ML estimates for real and hypothetical materials (not simulated directly)

Crystal & Symmetry & Method & Conduction-band effective mass [m0] \\
\hline
BaCu(SO4)2 & P-1 & ML-r²SCAN & 29 \\
K$_3$Rb$_5$Ca$_2$Sc$_2$Br$_6$F$_{12}$ & Cm, No. 8 & ML-r2SCAN+rVV10 & 9.7 \\